Machine-learning estimates, not calculations

| formula | space group | case | theory | remark | result |
|---|---|---|---|---|---|
| C | Fd-3m | Cr migration by the interstitial mechanism, diamond-cubic, charge +3 | surrogate r2SCAN | - | long-range migration barrier 2.08 eV |
| TiO2 | P42/mnm | vacancy-mediated Ca diffusion, rutile, on Ti's site, paired with a vacancy of Ti, charge -6 | estimated r2SCAN | - | migration barrier 1.9 eV |
| rock-salt MgO | - | complex of substitutional B on the Mg sublattice and C on the Mg site | ML-estimated HSE06 | shallow levels aren't counted | E(0/-1) − E_VBM 5.12 eV |
| ZnTe | - | Ga interstitial carrying total charge +3, zinc-blende | ML-estimated r2SCAN | - | migration barrier 1.15 eV |
| zircon-type HfSiO4 | - | first-neighbour pair formed by Mn occupying one Si site and La on the Si sublattice | ML-predicted HSE06 | shallow levels aren't counted | location of ε(-1/-2) above the valence band edge 3.39 eV |
| Al2O3 | R-3c | interstitial W diffusion, corundum, charge +6 | estimated r2SCAN | - | migration barrier 4.93 eV |
| tungstenite (WS2) | P63/mmc | nearest-neighbor pair of tin replacing a tungsten atom and carbon in place of one tungsten atom | surrogate HSE06 | - | energy gain upon C_W(-1) + Sn_W(-1) → C_W–Sn_W(-2) 0.51 eV |
| monoclinic HfO2 | - | nearest-neighbor pair of substitutional N on the O sublattice and a N_O substitution | estimated HSE06 | - | binding energy (positive if they attract) (between neutral defects) 1.63 eV |